These calculated values have been blurred a little, so none is exact

With approximate DFT-HSE06, we obtain for the ($\mathrm{N_{O}}$–$\mathrm{S_{O}}$) defect complex in monoclinic HfO$_2$ (P2$_1$/c, #14) (remark: N_O–S_O(+5) may not be converged; the host may rearrange around N_O–S_O(+3); a level of N_O–S_O may be missing) an ε(3+/5+) − E$_v$ of 1.18 eV.

With approximate DFT-HSE06, we obtain for the ($\mathrm{Mg_{Hf}}$–$\mathrm{Y_{Zr}}$) defect complex in ordered Hf$_{0.5}$Zr$_{0.5}$O$_2$ (Pc, #7) (alloy with ordered site occupancy) (remark: the host may rearrange around Mg_Hf–Y_Zr(0)) an ε(-/0) − E$_v$ of 1.48 eV.

Calculations on Hf on Y's site next to Zr on Y's site in cubic Y2O3 (Ia-3) with approximate DFT-HSE06 yield a complex binding energy for $\mathrm{Hf_{Y}}^{×}$ + $\mathrm{Zr_{Y}}^{×}$ → ($\mathrm{Hf_{Y}}$-$\mathrm{Zr_{Y}}$)$^{×}$ (energy released on pairing) of -0.03 eV.

Calculations on the ($\mathrm{C_{Si}}$–$\mathrm{C_{Si}}$) defect complex in beta-Si$_3$N$_4$ (P6$_3$/m, #176) with approximate DFT-HSE06 (remark: C_Si–C_Si(-4) may not be converged) yield a complex binding energy for $\mathrm{C_{Si}}$′′ + $\mathrm{C_{Si}}$′′ → ($\mathrm{C_{Si}}$-$\mathrm{C_{Si}}$)′′′′ (energy released on pairing) of 1.13 eV.